# Estimates from a network trained on simulations for materials that may not exist (not calculations)

crystal; symmetry; theory; predicted bandgap energy [eV]
cubic Bi3Se7Sn12Te14; P-43m, cubic; ML-r2SCAN+rVV10; 0.00
orthorhombic As2Ca3S; Amm2, orthorhombic; ML-r2SCAN+rVV10; 0.07